# Surrogate-model predictions for known or invented materials

Task: estimate the ML-r²SCAN result for OsCuPd [I4mm].
Answer: interband imaginary permittivity ε″ at 0.75 eV 85

Q: What does ML-r²SCAN give for Ba6SrZn11Cu4 [P4/nmm]?
A: The interband imaginary permittivity ε″ at 0.75 eV is 42.1.

Q: What does ML-r²SCAN give for HfGe4SbPd9Rh9 [P4/mmm]?
A: The interband imaginary permittivity ε″ at 0.75 eV is 44.5.

Q: What does ML-r²SCAN give for CoZn2Ga [#59]?
A: The interband imaginary permittivity ε″ at 0.75 eV is 35.0.

Q: What does ML-r²SCAN give for Zr5MnIr4 [P4/mmm]?
A: The interband imaginary permittivity ε″ at 0.75 eV is 52.

Q: What does ML-r²SCAN give for SrCa8LaCuNi [C2/m]?
A: The interband imaginary permittivity ε″ at 0.75 eV is 46.4.

Task: estimate the ML-r²SCAN result for Cu5Au5Al2 [#21].
Answer: interband imaginary permittivity ε″ at 0.75 eV 60

Q: What does ML-r²SCAN give for TiMn3Al2 [#164]?
A: The interband imaginary permittivity ε″ at 0.75 eV is 32.4.

Task: estimate the ML-r²SCAN result for Ca2GaSi2 [#162].
Answer: interband imaginary permittivity ε″ at 0.75 eV 21.7

Task: estimate the ML-r²SCAN result for MgNbGa11 [C2/m].
Answer: interband imaginary permittivity ε″ at 0.75 eV 83

Q: What does ML-r²SCAN give for ZrMnB4 [#55]?
A: The interband imaginary permittivity ε″ at 0.75 eV is 45.2.

Task: estimate the ML-r²SCAN result for CaW4Ga6 [#121].
Answer: interband imaginary permittivity ε″ at 0.75 eV 38.4

Task: estimate the ML-r²SCAN result for Ba14YAlNi16Ag7 [#71].
Answer: interband imaginary permittivity ε″ at 0.75 eV 30.1

Task: estimate the ML-r2SCAN+rVV10 result for RbUSe2 [#166].
Answer: interband imaginary permittivity ε″ at 0.75 eV 6.0

Task: estimate the ML-r²SCAN result for SrMoC2 [#62].
Answer: interband imaginary permittivity ε″ at 0.75 eV 20.5

Q: What does ML-r2SCAN+rVV10 give for Cu3MgSe2S2 [P21/c]?
A: The interband imaginary permittivity ε″ at 0.75 eV is 19.2.

Task: estimate the ML-r²SCAN result for O3PdIr2Sn3 [#189].
Answer: interband imaginary permittivity ε″ at 0.75 eV 22.0

Task: estimate the ML-r²SCAN result for Mg7Ti3 [#12].
Answer: interband imaginary permittivity ε″ at 0.75 eV 58

Q: What does ML-r²SCAN give for La2Au3Rh4Ge [#115]?
A: The interband imaginary permittivity ε″ at 0.75 eV is 46.5.

Task: estimate the ML-r²SCAN result for Er3Ti9In4As8 [P-3m1].
Answer: interband imaginary permittivity ε″ at 0.75 eV 38.0

Q: What does ML-r²SCAN give for CaRhIrGa2 [#129]?
A: The interband imaginary permittivity ε″ at 0.75 eV is 50.5.

Task: estimate the ML-r²SCAN result for Y10Ir3As3 [P4/mcc].
Answer: interband imaginary permittivity ε″ at 0.75 eV 35.2

Task: estimate the ML-r²SCAN result for La2Pt5Cu5 [#47].
Answer: interband imaginary permittivity ε″ at 0.75 eV 37.4

Task: estimate the ML-r²SCAN result for Sc2ZrGa [#123].
Answer: interband imaginary permittivity ε″ at 0.75 eV 42.7